Ho3MgN(210) surface [Pm-3m]
functional: ML-r2SCAN
vacuum work function: 3.06 eV

Zr5Ni5Ge6B2(100) surface [Pnma]
functional: ML-PBEsol
vacuum work function: 4.34 eV

Zr4CoIrPt2 [P21/m], (10-1) surface
functional: ML-r2SCAN
vacuum work function: 3.79 eV

Bi4GeS4(11-20) surface [P-3m1]
functional: ML-PBEsol
vacuum work function: 4.28 eV

ZrPdZn [P63/mmc], (10-10) surface
functional: ML-r2SCAN
vacuum work function: 4.47 eV

CsCo2As2(001) surface [I4/mmm]
functional: ML-r2SCAN
vacuum work function: 1.39 eV

FeSc2Te4(100) surface [P2/m]
functional: ML-r2SCAN+rVV10
vacuum work function: 4.84 eV

Mn4Rh3Sn(114) surface [I-4m2]
functional: ML-r2SCAN
vacuum work function: 4.48 eV

Ta5BiIn6 [Immm], (001) surface
functional: ML-r2SCAN
vacuum work function: 4.16 eV

ScNiGa [Pnma], (100) surface
functional: ML-r2SCAN
vacuum work function: 2.96 eV

Y4PdSi [P4/mcc], (332) surface
functional: ML-r2SCAN
vacuum work function: 3.25 eV

CaZnSi(10-13) surface [P63/mmc]
functional: ML-r2SCAN
vacuum work function: 3.21 eV

LaCo2Cu3 [P6/mmm], (10-10) surface
functional: ML-r2SCAN
vacuum work function: 3.05 eV

V4Ir(001) surface [C2/m]
functional: ML-r2SCAN
vacuum work function: 3.96 eV

Mg15Ga6BiMo2(0001) surface [R-3m]
functional: ML-r2SCAN
vacuum work function: 3.68 eV

PtGa3 [Cmcm], (221) surface
functional: ML-r2SCAN
vacuum work function: 4.41 eV

Cr2SbBrCl5 [I41/amd], (110) surface
functional: ML-r2SCAN
vacuum work function: 5.01 eV

Ta2AlGe2(100) surface [Immm]
functional: ML-r2SCAN
vacuum work function: 4.43 eV

Cu2Bi(20-21) surface [P63/mmc]
functional: ML-r2SCAN+rVV10
vacuum work function: 4.32 eV

Nd5Tl3(001) surface [I4/mcm]
functional: ML-r2SCAN
vacuum work function: 3.38 eV

ordered Hf2Sn0.5Si0.5(001) surface [P4/mcc]
functional: ML-r2SCAN
vacuum work function: 4.36 eV

LaHf2Re6 [I41/amd], (112) surface
functional: ML-r2SCAN
vacuum work function: 3.66 eV

ScBiRu2 [Imma], (010) surface
functional: ML-r2SCAN
vacuum work function: 4.02 eV

Zr3SnSe(011) surface [Cmcm]
functional: ML-r2SCAN
vacuum work function: 3.68 eV

Na2MnInS4(10-1) surface [P2/m]
functional: ML-r2SCAN
vacuum work function: 4.89 eV

Y2PtTe(01-12) surface [R-3m]
functional: ML-r2SCAN
vacuum work function: 3.74 eV

ordered Ba0.25Ca0.75Al2(10-14) surface [R3m]
functional: ML-PBEsol
vacuum work function: 3.15 eV

Al5Cu3(210) surface [I4/mcm]
functional: ML-r2SCAN
vacuum work function: 4.34 eV

ThTi2 [P6/mmm], (11-22) surface
functional: ML-r2SCAN+rVV10
vacuum work function: 3.46 eV

VCr2C2H(10-13) surface [P-3m1]
functional: ML-r2SCAN
vacuum work function: 4.23 eV

Ti9O2C8(001) surface [C2/m]
functional: ML-r2SCAN
vacuum work function: 5.30 eV

TiMn2C2(011) surface [Cmcm]
functional: ML-r2SCAN
vacuum work function: 4.09 eV